Machine-learning estimates (not first-principles results).

| Compound | Symmetry | Method | Remark | Result |
|---|---|---|---|---|
| BL Nb3RhSe8 | - | ML-r²SCAN+rVV10 | this method failed a lab check | work of separation 0.356 J/m² |
| Yb3Ge5 on Si(001) | - | ML-r2SCAN meta-GGA | - | interface energy 0.76 J/m² |
| Tl4WO5 | P4/n, no. 85 | ML-r2SCAN meta-GGA | - | static permittivity 22.5 |
| Zr2Al3Pd9N4 | P63/mmc, no. 194 | ML-r2SCAN meta-GGA | without LO-TO splitting | top optical phonon 672 cm-1 |